Machine-learning estimates:

When the TiC (100)–single-layer GaSe interface is calculated with ML-r²SCAN+rVV10, the unrelaxed work of separation is 0.40 J/m². When the (11-20) surface plane of cobalt manganese selenide CoMnSe2 (No. 160) is calculated with ML-RPBE, the adsorption energy of N by RPBE is 1.49 eV. We ran ML-r²SCAN+rVV10 on the (011) surface of LiInBr4 (P21/c) and found that its ionization energy is 7.53 eV. We ran ML-r2SCAN on a (105)-oriented intermetallic NiAl8 surface (No. 139) and found that its surface energy is 1.04 J/m².